SrAs₂O₄ in #1; ML-r2SCAN+rVV10; compressional wave velocity 3.69 km s⁻¹
Sr₆Sc₄PdRuO₁₆ in #2; ML-r2SCAN; splitting of the top two valence bands 0.232 eV
Mg5Mn6 in C2/m; ML-r2SCAN; ε2^inter(0.75 eV) 56
Mg2CuHf4 in I4/mmm; ML-r2SCAN; mean atomic volume 20.8 A^3/atom
GeCdS2 in R3m; ML-r2SCAN; predicted bandgap volume deformation potential αV 0.50 eV
Sr7Ge2NbN9 in P21/m; ML-r2SCAN shifted to the HSE06 gap; direct-transition absorption onset at α = 10 × 10⁴ cm⁻¹ 3.68 eV
AlMgCoGa in #47; ML-r2SCAN; maximum local spin magnetic moment μ_spin within a sphere 1.00 μ_B
VFe₃P₄O₁₆ in #2; ML-r2SCAN+U; gap to the next-higher conduction band in the same spin channel 0.07 eV
DyAgSeS in #4; ML-r2SCAN; frequency of the strongest IR mode 182 cm-1
Gd8Ni7CoO32 in Pmm2; ML-r2SCAN; largest site-resolved magnetic moment 7.1 μ_B
U₃TiSb₅ in #193; ML-r2SCAN; ρ 9.9 g/cc
Sm₂Cr₇Al₃ in #191; ML-r2SCAN (remark: 4f moments left out); d(log moment)/d(log volume) 0.92